Values estimated by a neural network

* NdZnSr(11-21) surface (P-62m, no. 189): ML-RPBE ΔE_ads(CH3) at the RPBE level 0.26 eV